Estimates from a network trained on simulations for known or invented materials (not simulated directly):

- I4/m Ti5Se4(100) on P212121 ZnO2H2(001): ML-r2SCAN+rVV10 with HSE06 band edges (remark: this method failed a lab check) n-type Schottky barrier 0.85 eV